# Neural-network predictions (not calculations)

tetragonal Ba2CdZnSe4 (I-42m) was studied in ML-r²SCAN+rVV10, where its lattice vibrational free energy at 200 K equals -15.1 meV/atom.

CsLaS4 (P4/nbm) was studied in ML-r²SCAN+rVV10, where its lattice vibrational free energy at 200 K equals 5.3 meV/atom.

Within ML-r2SCAN, GdRhSO6 (P-31c) is found to have a lattice vibrational free energy at 200 K of 73.3 meV/atom.

Within ML-r2SCAN, monoclinic SrTi4Si2C (C2/m) is found to have a lattice vibrational free energy at 200 K of 37.5 meV/atom.

trigonal Sr3MgSb2O9 (P-3m1) was studied in ML-r2SCAN, where its lattice vibrational free energy at 200 K equals 47.8 meV/atom.

Within ML-r²SCAN+rVV10, RbEuP (Cmmm) is found to have a lattice vibrational free energy at 200 K of -20.0 meV/atom.

rhombohedral NaTmTe2 (R-3m) was studied in ML-r²SCAN+rVV10, where its lattice vibrational free energy at 200 K equals -16.8 meV/atom.

Rb2NaNi2F7 (I4/mmm) was studied in ML-r²SCAN+U, where its lattice vibrational free energy at 200 K equals 22.1 meV/atom.

Within ML-r²SCAN+rVV10, orthorhombic VOF3 (Aem2) is found to have a lattice vibrational free energy at 200 K of 53.3 meV/atom.

Within ML-r2SCAN, tetragonal MgMn6SnAs6 (P4mm) is found to have a lattice vibrational free energy at 200 K of 3.0 meV/atom.

Within ML-r²SCAN+U, Sr2CO4 (Pnma) is found to have a lattice vibrational free energy at 200 K of 68.0 meV/atom.

Within ML-r²SCAN+rVV10, rhombohedral Bi4Te3Se3 (R3m) is found to have a lattice vibrational free energy at 200 K of -26.1 meV/atom.

Within ML-r²SCAN+rVV10, rhombohedral GaH2Cl (R-3m) is found to have a lattice vibrational free energy at 200 K of 107.6 meV/atom.

Within ML-r2SCAN, monoclinic LaY3SnSe8 (Pm) is found to have a lattice vibrational free energy at 200 K of -5.7 meV/atom.

tetragonal Hf2Pt (I4/mmm) was studied in ML-r2SCAN, where its lattice vibrational free energy at 200 K equals -16.1 meV/atom.

Within ML-r²SCAN+rVV10, monoclinic ZnIn2Te2Se2 (C2) is found to have a lattice vibrational free energy at 200 K of -11.7 meV/atom.